# Properties predicted by machine learning

ML-r2SCAN run on Au (space group Fm-3m, #225), dilute-limit La incorporation finished: heat of solution with respect to the pure elemental solute = -2.16 eV
ML-r²SCAN+rVV10 run on melt-quenched amorphous Hf0.55Nb0.29Si0.16O2.15 (remark: a learned potential made the glass) finished: density = 6.61 g/cm3
ML-r2SCAN run on La2GeO4(CN2) (space group P21/c) finished: low-frequency dielectric constant = 14.8
ML-r2SCAN run on Ba2Zn4Ge3Si (space group P-4m2, #115) finished: predicted electronic band gap = 0.00 eV
ML-HSE06 + spin-orbit coupling run on InAs/In0.875Al0.125As0.375P0.625 interface, strained to InP (001) (remark: this method failed a lab check) finished: CBM of the second layer relative to the first layer = 0.47 eV
ML-r2SCAN run on LiTlO2 (space group I41/amd, #141), (101) surface plane finished: surface energy σ = 0.55 J/m^2
ML-r2SCAN run on melt-quenched amorphous Co0.34P0.33Fe0.22B0.11 (remark: a learned potential made the glass) finished: density = 6.68 g/cm3
ML-HSE06 run on orthorhombic Ru2Si3, Sb-for-Si substitution (remark: further charges may be stable) finished: (+1/0) level relative to the valence band maximum = 1.08 eV
ML-r2SCAN run on Y18PRh6N2 (space group P21/c, #14) finished: predicted electronic band gap = 0.00 eV
ML-HSE06 + spin-orbit coupling run on In0.3125Al0.125Ga0.5625P/Al0.125Ga0.875As0.8125P0.1875 interface, strained to GaAs (001) (remark: this method failed a lab check) finished: CBM of the second layer relative to the first layer = -0.09 eV
ML-r²SCAN+rVV10 run on Ag (111)/SrCO3 (100) stack (remark: this method failed a lab check) finished: work of separation W_sep = 0.52 J/m^2
ML-r²SCAN+rVV10 with HSE06 band edges run on CdTe (110)/Sr3SiO (100) heterostructure finished: VBM of the film relative to the substrate = -1.19 eV
ML-r2SCAN run on Zr8O7Se8S (space group R3, #146), at 300 kelvin finished: κ_L (isotopically pure) = 4.6 W/m·K
ML-r2SCAN run on InV3O6 (space group P-1, #2) finished: average linear thermal expansion coefficient at 300 K = 6.6 ppm/K
ML-HSE06 run on Ra2CoNiO6 (space group P63/mmc, #194) finished: predicted electronic band gap = 2.37 eV
ML-r²SCAN+rVV10 with HSE06 band edges run on Sb (01-12)/1L α-In2Se3 (tetrahedral In down) (remark: this method failed a lab check) finished: electron barrier height = 0.35 eV
ML-HSE06 run on Na2Tl3OsPdF13 (space group C222, #21) finished: predicted electronic band gap = 2.10 eV
ML-r²SCAN+rVV10 run on C6H8S6 (space group P-42m) finished: conduction-band effective mass = 2.19 m_e
ML-r2SCAN run on NiMoO4 (space group C2/m), neutral O vacancy, O-rich finished: defect formation enthalpy ΔH_f = 4.22 eV
ML-r2SCAN run on amorphous SiO2/HfO2 with a mixed-oxide dipole layer (50% B, 50% Ti) (remark: a learned potential made the glass; this method failed a lab check; the HfO2 is largely crystalline) finished: ΔV_th = -0.112 V
ML-r2SCAN run on Ti6CoNi (space group Pm-3, #200), (110) surface plane finished: vacuum work function = 3.37 eV
ML-r²SCAN with HSE06's shift run on melt-quenched amorphous Te0.64Zr0.23Ge0.13 (remark: a learned potential made the glass; this method failed a lab check) finished: predicted Tauc-plot optical bandgap = 0.98 eV
ML-HSE06 + spin-orbit coupling run on AlAs0.875Sb0.125/InAs0.125P0.875 on GaAs(001) (remark: this method failed a lab check) finished: VBM of the first layer relative to the second layer = -0.04 eV
ML-r²SCAN, quasi-harmonic to first order run on Sc2GaC (space group C2/c) finished: average linear CTE at 300 K (r2SCAN) = 10.0 ppm/K